# Properties predicted by machine learning for materials that may not exist (not calculations)

Task: estimate the ML-r²SCAN+U result for BaYNiO4 [Pnma] (remark: without LO-TO splitting).
Answer: highest phonon wavenumber at q = 0 (without LO–TO splitting) 657 cm^-1

Q: What does ML-r²SCAN+U+rVV10 give for NiF$_2$ [R-3m, rhombohedral] (remark: without LO-TO splitting)?
A: The highest phonon wavenumber at q = 0 (without LO–TO splitting) is 484 cm^-1.

Q: What does ML-r2SCAN meta-GGA give for NdYNb$_2$O$_8$ [P1, triclinic] (remark: without LO-TO splitting)?
A: The highest phonon wavenumber at q = 0 (without LO–TO splitting) is 823 cm^-1.

Q: What does ML-r2SCAN meta-GGA give for Li5Mg2AlN4 [I-42m] (remark: without LO-TO splitting)?
A: The highest phonon wavenumber at q = 0 (without LO–TO splitting) is 713 cm^-1.

Task: estimate the ML-r2SCAN meta-GGA result for DyGaO$_3$ [Pnma, orthorhombic] (remark: without LO-TO splitting).
Answer: highest phonon wavenumber at q = 0 (without LO–TO splitting) 678 cm^-1

Q: What does ML-r²SCANh give for Ca$_2$Zr$_3$ZnN$_6$ [P-31m, trigonal] (remark: without LO-TO splitting)?
A: The highest phonon wavenumber at q = 0 (without LO–TO splitting) is 671 cm^-1.

Task: estimate the ML-r2SCAN meta-GGA result for CaC$_2$O$_4$·H$_2$O [P2$_1$/c, monoclinic] (remark: without LO-TO splitting).
Answer: highest phonon wavenumber at q = 0 (without LO–TO splitting) 3673 cm^-1

Q: What does ML-r²SCAN+rVV10 give for C6H2F4 [P63cm] (remark: without LO-TO splitting)?
A: The highest phonon wavenumber at q = 0 (without LO–TO splitting) is 2927 cm^-1.